# Learned estimates of DFT results for materials that may not exist

Within ML-r2SCAN meta-GGA, Ti3PN2 [P63/mmc] is found to have an imaginary part of the dielectric constant due to interband transitions at 1.25 eV of 43. La6Zn5Al [Cmmm] was studied in ML-r2SCAN meta-GGA, where its imaginary part of the dielectric constant due to interband transitions at 1.25 eV equals 36. CoPdAu6 [Fm-3m] was studied in ML-r2SCAN meta-GGA, where its imaginary part of the dielectric constant due to interband transitions at 1.25 eV equals 31. Au2RuGa2 [C2/m] was studied in ML-r2SCAN meta-GGA, where its imaginary part of the dielectric constant due to interband transitions at 1.25 eV equals 27.